Estimates, from a fitted model

ZnTiPd2Ge2 possesses an ML-estimated modulus of rigidity of 60 GPa.